amorphous SiO2/HfO2 stack with an oxide layer whose cations are 50% holmium and 50% thallium
functional: ML-r2SCAN meta-GGA
remark: a learned potential made the glass; this method failed a lab check; the HfO2 is largely crystalline
threshold-voltage change (ΔVTH): -0.776 V

amorphous SiO2/HfO2 with an oxide layer of 50% Cs and 50% Sr
functional: ML-r2SCAN meta-GGA
remark: a learned potential made the glass; this method failed a lab check; the HfO2 is largely crystalline
threshold-voltage change (ΔVTH): -1.793 V